Estimates from a network trained on simulations for materials that may not exist (not calculations)

When NaDy₂Cl₇ (space group Pnma) is calculated with ML-HSE06 (remark: 4f levels left out), the predicted minimum vertical gap between the valence and conduction bands is 5.82 eV.

When MoS₃ (molybdenum trisulfide) (space group Fd3̄m) is calculated with ML-r2SCAN, the predicted minimum vertical gap between the valence and conduction bands is 0.52 eV.

When PdSeS (space group P2₁2₁2₁) is calculated with ML-r2SCAN+rVV10, the predicted minimum vertical gap between the valence and conduction bands is 0.89 eV.

When B30H18F4 (space group P-1) is calculated with ML-r2SCAN+rVV10, the predicted minimum vertical gap between the valence and conduction bands is 3.84 eV.

We ran ML-r2SCAN+U on LiFeSb₂O₇ (space group C222₁) and found that its predicted minimum vertical gap between the valence and conduction bands is 2.30 eV.

When BaLa₂GeN₄ (space group R3m) is calculated with ML-r2SCAN, the predicted minimum vertical gap between the valence and conduction bands is 1.59 eV.

When RbFe₃MoS₂O₁₄ (space group C2/m) is calculated with ML-r2SCAN+U, the predicted minimum vertical gap between the valence and conduction bands is 2.41 eV.

We ran ML-r2SCAN+rVV10 on Sn2GeSe4 (space group I4/mcm) and found that its predicted minimum vertical gap between the valence and conduction bands is 0.57 eV.